Properties predicted by machine learning for real and hypothetical materials (not first-principles results):

With ML-HSE06, we obtain for Fe7YTl8O16 [P2] an estimated energy gap of 2.42 eV.
With ML-r2SCAN, we obtain for Pd3CuGa [R3m] a formation enthalpy of -0.40 eV atom⁻¹.
With ML-r2SCAN, we obtain for Y6Al4Cu7Ni7 [C2/m] a free-carrier plasma frequency of 3.20 eV.
With ML-r2SCAN, we obtain for the (010) surface of Sc2Ni2Si3 [Cmcm] an E_vac − EF of 3.93 eV.
Calculations on SiFeP2O8 [C222] with ML-r2SCAN+U yield an estimated energy gap of 2.69 eV.
With ML-r2SCAN, we obtain for In2AlZrHf12 [I4/mmm] a formation enthalpy of -0.13 eV atom⁻¹.
With ML-r2SCAN+rVV10, we obtain for Pb(001) on ZnF2(110) (rutile structure) (remark: this method failed a lab check) an ideal work of separation (W_sep) of 0.42 J m⁻².
Calculations on Ti2B2C [P6_3/mmc] with ML-r2SCAN yield a bulk modulus B0 of 259 GPa.
With ML-r2SCAN, we obtain for Zr2CaSrO6 [Pmc2_1] (300 K) an isotopically pure lattice thermal conductivity of 2.97 W/(m·K).
Calculations on cubic antiperovskite Ca3AsN with ML-r2SCAN yield an electron effective mass m* of 0.35 m_e.
Calculations on Pb on top of diamond(111) with ML-r2SCAN with HSE06 band edges (remark: this method failed a lab check) yield an n-type Schottky barrier of 4.08 eV.
With ML-PBEsol+SOC, we obtain for Sr2Mg2Si6B2Rh [I4mm] an intrinsic resistivity at 300 K of 36.6 μΩ cm.